Estimates, from a fitted model

For each compound: ML-estimated mean atomic volume [Å³]; ML-estimated formation enthalpy [eV/atom]
Si5H10P2S7N2: 16.8 -0.44
cadmium copper aluminum sulfide (Cd2CuAlS4) (No. 121): 21 -0.9
Fe(NReS)2 (No. 12): 13.7 -0.33
NaTi3H6S2O14: 10.5 -2.0
Ba3P3ClS0.05O9.95: 16.6 -3.1
Ag5Te2F (No. 14): 21 -0.40
NiAs3Cl9C3O3: 24 -0.68
VZnH4NO4: 10.1 -1.3
Ce4IFe: 30 -0.52
Sm3Pt2BrO8: 14.2 -2.4
Sm2SrHf3NiO11: 12.7 -3.4
neodymium bismuth molybdenum oxide (NdBiMo2O9): 14.6 -2.3
C4O14SSe2: 12.8 -1.1
SmGe2Au2: 19.6 -0.55
YAl2TeClO7: 14.6 -2.7
ErTiSbO6: 12.2 -2.9